This document contains no calculations or measurements, only machine-learned estimates of what each named method would give. Some random noise has been added.

For La on Zn's site next to Te on Se's site in zinc-blende ZnSe (F-43m), the binding energy Eb (> 0 is attractive) for neutral defects expected from surrogate HSE is about 0.6 eV.
Note that the surrogate HSE binding energy (positive if they attract) (between neutral defects) for hafnium substituting for calcium next to an interstitial chlorine atom in cubic CaF2 is 8.0 eV.
Entry for a zirconium–molybdenum defect pair (ZrZn–MoZn) in zincblende zinc telluride: surrogate HSE complex binding energy (positive if bound) for neutral pair from neutral constituents = 1.0 eV.
The surrogate r²SCAN functional places the segregation energy per atom (most stable interface position minus a position inside the semiconductor) for the Pt/Ge(111) interface with aluminum on a host lattice site (remark: an idealized interface) at -1.39 eV.
